# ML estimates for materials that may not exist (not calculations)

Calculations on the (01-1) surface of Tl2CrTi2S6 (space group P-1) with ML-r²SCAN yield an ionization energy of 4.66 eV.

With an ML model of a learned potential, we obtain for a-Ge5Si10As37Te48 a density of 4.92 g cm⁻³.

With ML-r2SCAN+rVV10 with HSE06 band edges, we obtain for the As (01-12)/ML Sb2Te3 junction (remark: this method failed a lab check) a Φ_Bn of -0.04 eV.

Calculations on the neutral point defect V_Fe in Fe2BN3O12 (space group P6_3/m, #176) (in the iron-rich limit) with ML-r2SCAN+U yield a ΔE_f of 8.57 eV.